Approximate values: calculated results with some random noise added.

The approximate r²SCAN functional places the migration energy in the (0 0 1) plane for In migration by the vacancy mechanism in YOF (R-3m, rhombohedral, on Y's site, paired with a vacancy of Y, charge -3) at about 3.26 eV.
The table lists the approximate r²SCAN migration barrier in all three dimensions for manganese hopping between interstitial positions in bixbyite indium(III) oxide (charge state +2, unpaired electrons: 5) as 0.33 eV.
What does approximate r²SCAN give for the migration energy along [0 0 1] of palladium hopping between interstitial positions in orthorhombic disilicon dinitride oxide (charge state 0)? 1.0 eV.
What does approximate r²SCAN give for the migration barrier in all three dimensions of Mn migration by the interstitial mechanism in ZnTe (F-43m, zinc-blende, charge +1, unpaired electrons: 4)? 0.7 eV.
The approximate HSE migration barrier in all three dimensions for molybdenum hopping between interstitial positions in zinc-blende boron nitride (charge state +2) is about 1.95 eV.
Property: migration energy in the (0 0 1) plane; system: Mn migration by the interstitial mechanism in WS2 (P63/mmc, bulk 2H, charge +2, unpaired electrons: 5); approximate HSE value: 0.37 eV.
For boron hopping between interstitial positions in polar orthorhombic hafnia (charge state +3), the migration energy along [0 0 1] expected from approximate HSE is 0.64 eV.
